{"compound": "NbNdO6Sr2", "space_group": "P21/c, No. 14", "method": "ML-r²SCAN+U", "phonon contribution to the Helmholtz free energy (T = 100 K) [meV per atom]": 51}
{"compound": "MgN4SiSr3", "space_group": "C2/m, No. 12", "method": "ML-r2SCAN meta-GGA", "phonon contribution to the Helmholtz free energy (T = 100 K) [meV per atom]": 61}
{"compound": "Cs2YP2S7", "space_group": "C2", "method": "ML-r²SCAN+rVV10", "phonon contribution to the Helmholtz free energy (T = 100 K) [meV per atom]": 36}
{"compound": "Ba3F6RhSr", "space_group": "R-3c, No. 167", "method": "ML-r2SCAN meta-GGA", "phonon contribution to the Helmholtz free energy (T = 100 K) [meV per atom]": 27}
{"compound": "Al5Sb3Se3", "space_group": "Pmm2, No. 25", "method": "ML-r2SCAN meta-GGA", "phonon contribution to the Helmholtz free energy (T = 100 K) [meV per atom]": 32}
{"compound": "CdGe4Mg3O12", "space_group": "R32, No. 155", "method": "ML-r2SCAN meta-GGA", "phonon contribution to the Helmholtz free energy (T = 100 K) [meV per atom]": 75}
{"compound": "InIr2Sb2", "space_group": "P4/nmm, No. 129", "method": "ML-r2SCAN meta-GGA", "phonon contribution to the Helmholtz free energy (T = 100 K) [meV per atom]": 16}
{"compound": "AsCdPSr2", "space_group": "Cmc21, No. 36", "method": "ML-r2SCAN meta-GGA", "phonon contribution to the Helmholtz free energy (T = 100 K) [meV per atom]": 19}
{"compound": "Li2NdTe6TlY2", "space_group": "R-3m, No. 166", "method": "ML-r²SCAN+rVV10", "phonon contribution to the Helmholtz free energy (T = 100 K) [meV per atom]": 13}
{"compound": "K2S3Sn2", "space_group": "C2/c, No. 15", "method": "ML-r²SCAN+rVV10", "phonon contribution to the Helmholtz free energy (T = 100 K) [meV per atom]": 20}
{"compound": "Ag2F12NaY3", "space_group": "P3, No. 143", "method": "ML-r2SCAN meta-GGA", "phonon contribution to the Helmholtz free energy (T = 100 K) [meV per atom]": 40}
{"compound": "PtTa8", "space_group": "I4/mmm, No. 139", "method": "ML-r2SCAN meta-GGA", "phonon contribution to the Helmholtz free energy (T = 100 K) [meV per atom]": 18}